formula  space group  functional  result
P4Te4  P21/c  ML-DFT-r2SCAN  ε∞ (r2SCAN) 8.5
GdZnH3S2O9  P-1  ML-DFT-r2SCAN  ε∞ (r2SCAN) 2.82
PbB2AsH8I2Br  P1  ML-DFT-r2SCAN  ε∞ (r2SCAN) 3.91
PdGa15O17F15  P2  ML-DFT-HSE06  ε∞ 3.23
Na5YW4O16  I41/a  ML-DFT-r2SCAN  ε∞ 3.01
AgScSe2  P212121  ML-DFT-HSE06  ε∞ 8.5
CuCd4O5  P21/c  ML-r2SCAN+U and HSE06  ε∞ 5.24
BiSbTe3  P21/m  ML-DFT-r2SCAN  ε∞ (r2SCAN) 22.1
LiIn2GaAs2Se2  P-4m2  ML-DFT-r2SCAN  ε∞ (r2SCAN) 8.3
phosphoric anhydride  Cm  ML-DFT-r2SCAN  ε∞ (r2SCAN) 2.51
KBi2AuS4  Cmc21  ML-DFT-r2SCAN  ε∞ (r2SCAN) 9.1
Rb2RuNOF5  I4mm  ML-DFT-r2SCAN  ε∞ 2.35
Li2CuMoS7Br  P4/mmm  ML-DFT-r2SCAN  ε∞ 5.32
Cs4HgS3  Cc  ML-DFT-r2SCAN  ε∞ (r2SCAN) 3.58
KFe3(TeO4)2(OH)6  R-3m  ML-r2SCAN+U and HSE06  ε∞ 3.44
double perovskite Ca2AlTaO6  -  ML-r2SCANh  ε∞ 3.84
SrSn2F6·H2O  P-1  ML-DFT-r2SCAN  ε∞ (r2SCAN) 2.80
C14H13NO5  P32  ML-DFT-r2SCAN  ε∞ (r2SCAN) 2.85
C6PtO12  R-3  ML-DFT-HSE06  ε∞ 2.72
alpha-Ca3Al2N4  -  ML-DFT-HSE06  ε∞ 4.79
MnNiP2S7  C2/m  ML-HSE06, on the structure from r2SCAN+rVV10  optical dielectric constant ε∞ calculated with HSE06 5.80
Ca3Gd6Be4Sn3Ge6O34  R-3  ML-r2SCANh  ε∞ 3.79
Sn3W(PO4)6  R3  ML-DFT-HSE06  ε∞ 2.82
SrAgRhF6  P312  ML-DFT-HSE06  ε∞ 2.38
Li7In14Ag10Au5S32  Amm2  ML-DFT-r2SCAN  ε∞ 6.61
monopotassium sulfate  P-1  ML-DFT-r2SCAN  ε∞ 2.17
Nb4Tc2O17  P21  ML-DFT-HSE06  ε∞ 4.54
ZnBe3Te4  P-43m  ML-DFT-r2SCAN  ε∞ 7.06
Na15SnGe8P  Cmcm  ML-HSEsol  ε∞ 11.6
Nd2O2(CN2)  P-3m1  ML-DFT-r2SCAN  ε∞ (r2SCAN) 3.90
Bi4FeS7  C2/m  ML-DFT-r2SCAN  ε∞ 11.8
LaYGa2O6  I-4  ML-DFT-r2SCAN  ε∞ 4.22